According to ML-HSE06 with spin–orbit coupling, Si$_{1-x}$Ge$_{x}$ (x = 0.90625)/AlAs$_{1-x}$P$_{x}$ (x = 0.9375) grown on GaP(110) (remark: this method failed a lab check) has a band offset VBM(Si$_{0.09375}$Ge$_{0.90625}$) − VBM(AlAs$_{0.0625}$P$_{0.9375}$) of 1.86 eV. According to ML-r²SCAN+rVV10, an α-Co$_{2}$Si(101)/cubic TiC(100) stack (remark: this method failed a lab check) has an ideal work of separation (W$_{sep}$) of 3.74 J m⁻².